amorphous La2Si48Te50
functional: ML-r²SCAN+rVV10
remark: a learned potential made the glass
Young's modulus (Y): 28 GPa

cuprorivaite (CaCuSi4O10), Ca vacancy diffusion, ion charge: 2, path: the easiest
functional: ML-r²SCAN on a learned potential's paths
migration energy: 2.9 eV

monoclinic Cr2P3CoSe12 in Cc
functional: ML-r²SCAN+U
formation enthalpy: -0.3 eV/atom

ML WSSe (Se side down) supported on AuIn2 (111)
functional: ML-r²SCAN+rVV10
energy per unit area to separate the interface into unrelaxed slabs: 0.4 J m⁻²

bilayer TeBr
functional: ML-r²SCAN+rVV10
remark: this method failed a lab check
reversible work of separation per unit interface area: 0.24 J m⁻²

Zn (0001)–zinc blende-type SiC (110) interface
functional: ML-r²SCAN+rVV10
remark: this method failed a lab check
interfacial cleavage energy: 1.8 J m⁻²

monoclinic Cs2SnCl4 in Cc
functional: ML-r²SCAN+rVV10
formation enthalpy: -1.9 eV/atom

Pt3Sn (111)–Y2Si2O7 (111) interface
functional: ML-r²SCAN+rVV10
remark: this method failed a lab check
interfacial cleavage energy: 0.9 J m⁻²

rhombohedral LaTiN2 in R-3m, (10-14) face
functional: ML-r²SCAN
specific surface energy: 0.7 J m⁻²

ZrNi3 on Ga2AsSb(001)
functional: ML-r²SCAN
γ_int: 0.7 J m⁻²

monoclinic ScVCoMo3C8 in Pm
functional: ML-r²SCAN, quasi-harmonic to first order
average linear CTE at 300 K (r2SCAN): 6 10⁻⁶/K

AuAl5Te8 in P-42m, (001) surface, from the bulk band edges
functional: ML-HSE06
ionisation energy: 5.3 eV

monoclinic CaRuS4 in P21/c
functional: ML-r²SCAN
modulus of rigidity (G): 46 GPa

KLa6Zr18Si19Bi2Te21 in R-3m
functional: ML-r²SCAN+rVV10
bulk modulus K: 46 GPa

BaCdB2O5 in C2, Ba vacancy, in the growth that favours it most
functional: ML-r²SCAN with HSE06 band edges
remark: further charges may be stable
midgap formation energy: 2.0 eV

Cs2InBr3F2 in P4/mmm
functional: ML-PBEsol+U
remark: without LO-TO splitting
highest optical phonon frequency at Γ: 402 cm⁻¹

Fm-3m Pt(111) on Fm-3m PbSe(100)
functional: ML-r²SCAN+rVV10 with HSE06 band edges
remark: this method failed a lab check
Schottky barrier height for electrons: 0.0 eV

Y (0001)–bixbyite-type In2O3 (110) interface
functional: ML-r²SCAN+rVV10
remark: this method failed a lab check
interfacial cleavage energy: 4.0 J m⁻²

NiAs2S2O10 in P-1, (001) surface, from the bulk band edges
functional: ML-r²SCAN+U
ionisation energy: 7.6 eV

orthorhombic In21Sn21RuRh8 in Immm
functional: ML-r²SCAN
Drude plasma frequency: 2.6 eV

Ca6MgZn in I4/mmm, neutral Zn vacancy, Zn-rich
functional: ML-r²SCAN
formation enthalpy: 0.7 eV

trigonal LuYO3 in P3m1
functional: ML-HSE06
formation enthalpy: -3.7 eV/atom

Y(0001) on ZrO2(100) (polar orthorhombic hafnia structure)
functional: ML-r²SCAN+rVV10 with HSE06 band edges
Schottky barrier height for electrons: 1.0 eV

triclinic TlMn(CO3)2 in P-1
functional: ML-r²SCAN+U
electron effective mass m*: 9 m_0

amorphous 65.3In2O3·28.1ZnO·6.6SnO2
functional: ML-r²SCAN+rVV10
remark: a learned potential made the glass
formation energy per atom (E_form): -1.7 eV/atom

La0.5Y0.5ScO3/K0.5Na0.5TaO3 on K0.5Ag0.5Ta0.75Sb0.25O3(001)
functional: an ML model of a dielectric-dependent hybrid + spin-orbit coupling
remark: this method failed a lab check
CBM of the second layer relative to the first layer: -2.5 eV

amorphous Ge72Ti21Nb7 oxide
functional: ML-r²SCAN+rVV10
remark: a learned potential made the glass
formation energy per atom (E_form): -2.1 eV/atom

orthorhombic InSbS3 in Pnma, Sn_In
functional: ML-r²SCAN+rVV10 with HSE06 band edges
remark: further charges may be stable
(+/0) donor level above the valence band: 1.6 eV

Sr5Bi8Mn4O21 in I4/m
functional: ML-r²SCAN+U
remark: without LO-TO splitting
highest optical phonon frequency at Γ: 623 cm⁻¹

tetragonal RbAg9Cu2 in I41/amd, (101) face
functional: ML-r²SCAN
work function: 3.3 eV

amorphous Al76B24 (density 2.454 g/cm³)
functional: ML-r²SCAN
remark: a learned potential made the glass
low-frequency dielectric constant: 18

InGaAs2 channel with an a-Ni0.6Zr0.4O1.4 dielectric
functional: ML-r²SCAN with hybrid band edges
remark: a learned potential made the glass; this method failed a lab check
ΔEc (insulator relative to the semiconductor): 2.4 eV